Machine-learning estimates, not calculations

Within surrogate r²SCAN+rVV10, zinc telluride (110) (F-43m) covered by PtCoO2(01-12) (R-3m) (remark: this method failed a lab check: work of separation) is found to have a separation work of 1 J m-2. scandium fluoride (110) (Pm-3m) covered by molybdenum disulfide (0001) (R3m) was studied in surrogate r²SCAN+rVV10, where its separation work equals 0.2 J m-2.